Predictions of a model fitted to DFT for possibly hypothetical materials

Cu6Si5 in No. 15, (11-1) slab by ML-RPBE -> WF 4.45 eV
GaN(000-1) with an Ir overlayer by ML-r2SCAN with HSE06 band edges (remark: this method failed a lab check) -> n-SBH 1.11 eV